Approximate values: calculated results with some random noise added.

As for a complex of carbon substituting for nitrogen and magnesium substituting for boron in cubic boron nitride, the association energy (neutral defects, isolated defects minus complex) with approximate HSE06 hybrid DFT comes out at 1.76 eV.
As for a complex of indium substituting for hafnium and strontium substituting for hafnium in monoclinic hafnium(IV) oxide (remark: the host may rearrange around In_Hf–Sr_Hf(0); the host may rearrange around Sr_Hf(0)), the association energy (neutral defects, isolated defects minus complex) with approximate HSE06 hybrid DFT comes out at 0.5 eV.
The association energy (neutral defects, isolated defects minus complex) that approximate HSE06 hybrid DFT assigns to a complex of aluminum substituting for zinc and silicon substituting for gallium in indium gallium zinc oxide (P2/m, an ordered alloy) is -0.9 eV.
For a complex of nitrogen substituting for oxygen and zinc substituting for indium in bixbyite diindium trioxide (Ia-3), the association energy (neutral defects, isolated defects minus complex) at the approximate HSE06 hybrid DFT level of theory is 1.44 eV.
Density functional theory with approximate HSE06 hybrid DFT puts the association energy (neutral defects, isolated defects minus complex) for a complex of aluminum substituting for yttrium and hafnium substituting for yttrium in cubic yttrium sesquioxide (Ia-3) at about 0.32 eV.
In this work, the association energy (neutral defects, isolated defects minus complex) for B on Ga's site next to Si on As's site in zinc-blende GaAs (F-43m) (remark: B_Ga–Si_As(-1) can rearrange into a lower defect) at the approximate HSE06 hybrid DFT level is 0.8 eV.
The approximate HSE06 hybrid DFT prediction for the association energy (neutral defects, isolated defects minus complex) of a complex of carbon substituting for aluminum and calcium substituting for aluminum in sapphire (aluminum(III) oxide) is about 5.20 eV.
